# Output of a DFT surrogate for possibly hypothetical materials

With ML-r2SCAN meta-GGA, we obtain for Mg5Ni (space group C2/m) a density of states at the Fermi energy of 0.334 per eV per atom.

With ML-r2SCAN meta-GGA, we obtain for Ti6Ge2Bi (space group C2/m) a density of states at the Fermi energy of 0.609 per eV per atom.

With ML-r2SCAN meta-GGA, we obtain for Mg3GaRh4 (space group Pmmm) a density of states at the Fermi energy of 0.401 per eV per atom.

With ML-r2SCAN meta-GGA, we obtain for La2MnNi3As4 (space group P-4m2) a density of states at the Fermi energy of 0.366 per eV per atom.

With ML-r2SCAN meta-GGA, we obtain for LiCuAl4 (space group I4/mmm) a density of states at the Fermi energy of 0.260 per eV per atom.

Calculations on Nb2NiSi2 (space group Immm) with ML-r2SCAN meta-GGA yield a density of states at the Fermi energy of 0.225 per eV per atom.

Calculations on MgNb5AgPt5 (space group P4/mmm) with ML-r2SCAN meta-GGA yield a density of states at the Fermi energy of 0.540 per eV per atom.

Calculations on Hf3Ti17In2Ga4 (space group P-1) with ML-r2SCAN meta-GGA yield a density of states at the Fermi energy of 0.80 per eV per atom.

Calculations on Tl4Se2Te (space group Cmcm) with ML-r2SCAN+rVV10 yield a density of states at the Fermi energy of 0.074 per eV per atom.

With ML-r2SCAN meta-GGA, we obtain for Hf2CoAl3 (space group P63/mmc) a density of states at the Fermi energy of 0.519 per eV per atom.

With ML-r2SCAN meta-GGA, we obtain for ZrCu6Al2 (space group P-3m1) a density of states at the Fermi energy of 0.388 per eV per atom.

With ML-r2SCAN meta-GGA, we obtain for Zr4Nb2Se (space group R-3m) a density of states at the Fermi energy of 0.83 per eV per atom.

With ML-r2SCAN meta-GGA, we obtain for La3Au12Ge (space group P4/mmm) a density of states at the Fermi energy of 0.368 per eV per atom.

With ML-r2SCAN meta-GGA, we obtain for Ca6Pd2Ga (space group P2) a density of states at the Fermi energy of 0.529 per eV per atom.

Calculations on Rb2Hg3AcF12 (space group R-3m) with ML-r2SCAN meta-GGA yield a density of states at the Fermi energy of 0.250 per eV per atom.

With ML-r2SCAN meta-GGA, we obtain for Ba8IrV3 (space group P-62m) a density of states at the Fermi energy of 0.83 per eV per atom.